ML-HSE gives Ti2(AsO4)2(SeO4) [Cc] an estimated band gap of 4.6 eV. an ML model of a learned potential predicts that amorphous Ge46Sb6Se20S28 (at.%) has a density of 4.2 g/cm³. ML-r2SCAN+rVV10 predicts that a TiSi(110)/Ta5B6(010) junction (remark: this method failed a lab check) has a work of separation of 4.0 J/m². ML-r²SCAN predicts that a (010) slab of CaHf7O15 [P-1] has an ionization potential of 6.8 eV. ML-r²SCAN gives Se/Ga site exchange in MgSeGa [P-62m] (charge: 0) an energy to exchange two nearby atoms of 2.1 eV. ML-r²SCAN predicts that an amorphous SiO2–HfO2 dielectric stack incorporating a layer of Zr–Mo–O with cation fractions of 75% Zr and 25% Mo (remark: a learned potential made the glass; this method failed a lab check; the HfO2 is largely crystalline) has a threshold shift of -0.14 V. ML-r²SCAN gives SrLa2PtO5 [P4/mbm] a formation energy of -2.9 eV/atom. ML-r²SCAN predicts that Sr3Au3In8 [C2/m] has an estimated band gap of 0.0 eV. ML-r2SCAN with HSE06's shift predicts that amorphous As45B20Se35 (at.%) (remark: a learned potential made the glass; this method failed a lab check) has an estimated Tauc gap of 1.5 eV. ML-r2SCAN+rVV10 predicts that a Nb3Se4(10-10)/WSe2(0001) junction (remark: this method failed a lab check) has a work of separation of 0.5 J/m². ML-r²SCAN predicts that TaCr [Cmcm] has a resistivity at 300 K of 21 μΩ cm. ML-r2SCAN+rVV10 predicts that P4/mmm TaRu(101) on I41/amd CaCrO4(101) (remark: this method failed a lab check) has a work of separation of 2.5 J/m². ML-r2SCAN+rVV10 gives Ge5H13KB2O9P2 [P-1] a shear modulus of 8 GPa. ML-r2SCAN+rVV10 with HSE06 band edges gives Ca vacancy in SrCaMnSe3 [Cmcm] (remark: further charges may be stable) a transition level above valence band (0/-1) of 0.7 eV. ML-r2SCAN, quasi-harmonic to first order predicts that LaAsS4 [C2/m] has a mean linear thermal expansion at 300 K by r2SCAN of 17 10⁻⁶/K. ML-r2SCAN with HSE06 band edges gives Cu in an interstitial position in LiBaSb [Pnma] (under the most favorable growth conditions for the defect) (remark: further charges may be stable) a formation energy with Fermi level in mid gap of 1.1 eV. ML-r²SCAN predicts that Ca3Y7NiAg30Ir2 [I-4] has an estimated band gap of 0.0 eV. ML-r²SCAN predicts that Ga2Ni2Te4Pt3 [R-3m] has a plasma frequency of 3.7 eV. ML-r²SCAN gives the (107) surface of Rb3Ge2Cl7 [I4/mmm] an adsorption energy of CO by r2SCAN of -0.2 eV. ML-r2SCAN+rVV10 predicts that a (111) slab of CsLaCdSe3 [Cmcm] has a surface energy of 0.5 J/m2. ML-r²SCAN predicts that amorphous Ta78B15N3Nb4 (remark: a learned potential made the glass; the modulus is about 15% above a fully relaxed glass's) has a Young's modulus of 180 GPa. ML-r²SCAN predicts that Ba3HfS5 [P4/nmm] has a formation energy of -2.2 eV/atom. ML-r²SCAN gives Rh5IrSe8 [P2/m] a mean linear thermal expansion at 300 K of 9 ppm/K. ML-r2SCAN+rVV10 with HSE06 band edges gives a Ti(10-10) contact to Si3Ge(210) [diamond structure (310)] (remark: this method failed a lab check) an electron barrier of 0.4 eV. ML-r2SCAN+rVV10 gives K2YCrTe4 [P2/m] an electron effective mass of 1.1 m_e. ML-r2SCAN+rVV10 gives ordered Ta0.5Nb0.5Te2 [P2/m] an estimated band gap of 0.0 eV. ML-r2SCAN+rVV10 with HSE06 band edges gives HfS3(001) on Y2Te3(0001) [P-3m1] a valence offset (film less substrate) of -1.0 eV. an ML model of a dielectric-dependent hybrid with spin–orbit coupling gives Sr0.5Pb0.5SnO3/BiInO3 on SrTiO3(001) (remark: this method failed a lab check) a hole barrier from the first layer into the second of -0.3 eV. ML-r²SCAN predicts that Cu2SBr [R-3m] has an estimated band gap of 0.0 eV. ML-r²SCAN gives K9CaTi8N9O8 [P1] a mean linear thermal expansion at 300 K of 10 ppm/K. ML-r²SCAN gives K9Ga9Ni8Sn16Ir27 [P4mm] a shear modulus of 32 GPa. ML-r2SCAN+rVV10 gives BaCaPd4Sb2P2 [P-3m1] a formation energy of -0.8 eV/atom.